These calculated values have been blurred a little, so none is exact

crystal & space group & system & method & result \\
\hline
baddeleyite-type HfO$_{2}$ & - & Al-Al pair (AlHf–AlHf) & approximate HSE06 & (2−/0) defect level above the top of the valence band 1.74 eV \\
wurtzite AlN & P6$_{3}$mc, No. 186 & Zr-N pair (Zr$_{\mathrm{Al}}$–N$_{\mathrm{i}}$) & approximate HSE06 & binding energy of the complex (Zr$_{\mathrm{Al}}$ (q = +1) + N$_{\mathrm{i}}$ (q = +1) ⇌ (Zr$_{\mathrm{Al}}$-N$_{\mathrm{i}}$) (q = +2), positive = bound) -0.37 eV \\